ML estimates for possibly hypothetical materials (not simulated directly)

We ran ML-r2SCAN+rVV10 with HSE06 band edges on a film of WN (10-12) on YPtSb (100) (remark: this method failed a lab check) and found that its Schottky barrier height for electrons is 0.7 eV.
When Na5TiCl8 (Cmmm) is calculated with ML-r2SCAN+U+rVV10, the valence-band hole effective mass is 17 m0.
When Sm on Sr's site in SrHfS3 (Pnma) is calculated with ML-r2SCAN with HSE06 band edges (remark: further charges may be stable; 4f levels left out), the (+/0) charge transition level above the VBM is 2.3 eV.
We ran ML-r2SCAN+rVV10 on the PbAs$_2$Te$_4$ bilayer (remark: this method failed a lab check) and found that its reversible work of separation per unit interface area is 0.34 J m-2.
We ran ML-r²SCAN on Ir$_{12}$Cu$_6$Zn$_9$Ta$_9$Mg (No. 160) and found that its ΔE$_f$ is -0.4 eV per atom.
When V$_5$Mn$_3$GeO$_{19}$ (No. 148) is calculated with ML-HSE, the predicted band-gap energy is 2.5 eV.
When AlFe$_8$NbMg$_2$ (No. 160) is calculated with ML-r²SCAN, the free-carrier plasma frequency is 2.9 eV.
We ran ML-r2SCAN+rVV10 with HSE06 band edges on a film of AlTi$_4$N$_3$ (0001) on GeB$_3$ (100) [Imma] (remark: this method failed a lab check) and found that its Schottky barrier height for electrons is 0.9 eV.
When SnIn$_5$La$_6$ (No. 65) is calculated with ML-r²SCAN, the B$_0$ is 51 GPa.
When a film of Ir (100) on ZnF$_2$ (100) is calculated with ML-r2SCAN+rVV10 with HSE06 band edges (remark: this method failed a lab check), the Schottky barrier height for electrons is 2.4 eV.
When LaN2Sc (R-3m, no. 166) is calculated with ML-r²SCAN, the intrinsic resistivity at 300 K is 68 micro-ohm cm.
We ran ML-r²SCAN on Tl2Mn3Se6 (C2/m) and found that its free-carrier plasma frequency is 2.5 eV.
When the In$_{0.375}$Al$_{0.125}$Ga$_{0.5}$As$_{0.8125}$P$_{0.1875}$/InP heterojunction, (001) orientation, at the in-plane lattice constant of GaP is calculated with ML-HSE06 with spin–orbit coupling (remark: this method failed a lab check), the CBM of InP relative to In$_{0.375}$Al$_{0.125}$Ga$_{0.5}$As$_{0.8125}$P$_{0.1875}$ is -0.2 eV.
We ran ML-r2SCAN+rVV10 with HSE06 band edges on Fm-3m Th(110) on Fm-3m CaF2(110), fit 2 (remark: this method failed a lab check) and found that its Schottky barrier height for electrons is 1.9 eV.
We ran ML-r²SCAN on FePd6Tm (P4/mmm, no. 123) and found that its direction-averaged coefficient of linear thermal expansion (CLTE) at 300 K is 12 10⁻⁶/K.
When the LuAgNb$_2$Se$_6$ bilayer is calculated with ML-r2SCAN+rVV10 (remark: this method failed a lab check), the reversible work of separation per unit interface area is 0.35 J m-2.
We ran an ML model of a dielectric-dependent hybrid with spin–orbit coupling on the β-Ga$_{1.75}$Al$_{0.25}$O$_3$/β-Al$_{0.25}$In$_{0.5}$Ga$_{1.25}$O$_3$ heterojunction, (010) orientation, at the in-plane lattice constant of β-Al$_{0.25}$In$_{0.25}$Ga$_{1.5}$O$_3$ (remark: this method failed a lab check) and found that its VBM of β-Al$_{0.25}$Ga$_{1.75}$O$_3$ relative to β-Al$_{0.25}$In$_{0.5}$Ga$_{1.25}$O$_3$ is -0.1 eV.
When As–Sb–Te–Se glass (9 at.% As, 24 at.% Sb, 16 at.% Te and 51 at.% Se) is calculated with ML-r2SCAN with HSE06's shift (remark: a learned potential made the glass; this method failed a lab check), the predicted Tauc gap energy E$_T$ is 1.1 eV.
We ran ML-r²SCAN on Ti$_2$Zr$_2$Na$_3$O$_8$ (No. 20) and found that its intrinsic resistivity at 300 K is 70 micro-ohm cm.
When Si-Al-O-N glass (cation ratio Si:Al = 73:27, N/(N+O) = 0.08) is calculated with ML-r²SCAN (remark: a learned potential made the glass), the predicted energy gap including band tails is 4.2 eV.
When Si-Hf-O-N glass (cation ratio Si:Hf = 82:18, N/(N+O) = 0.26) is calculated with ML-r2SCAN+rVV10 (remark: a learned potential made the glass), the mass density (ρ) is 3.7 g/cm3.
We ran ML-r2SCAN+rVV10 on the (001) surface of Rb2Pd3S4 (Fmmm) and found that its surface energy σ is 0.2 J m-2.
When Si-B-O-N glass (cation ratio Si:B = 77:23, N/(N+O) = 0.39) is calculated with ML-r²SCAN (remark: a learned potential made the glass), the static relative permittivity is 5.1.
We ran ML-r2SCAN with HSE06's shift on amorphous Ge42Ba32Ti20Al6 oxide (remark: a learned potential made the glass; this method failed a lab check) and found that its predicted Tauc gap energy E$_T$ is 4.7 eV.